Task: estimate the ML-r2SCAN+rVV10 result for monoclinic Ba2C2At (space group C2/c, no. 15).
Answer: bulk modulus 31.9 GPa

Q: What does ML-DFT (r2SCAN) give for a (001)-oriented tetragonal InSc32Ge3Te16 surface (space group I4mm, no. 107)?
A: The electron work function is 3.19 eV.